Surrogate-model predictions

| formula | system | functional | result |
|---|---|---|---|
| baddeleyite-type HfO2 | vanadium interstitial next to substitutional barium on the hafnium site | estimated HSE06 | complex binding energy (E_F = E_v + E_g/2, > 0 is attractive) 1.61 eV |
| beta-CSi | substitutional nickel on the carbon site next to substitutional germanium on the silicon site | ML-predicted HSE06 | complex binding energy ((Ge_{Si}-Ni_{C})^{+} formed from Ge_{Si}^{0} + Ni_{C}^{+}, > 0 is attractive) 0.23 eV |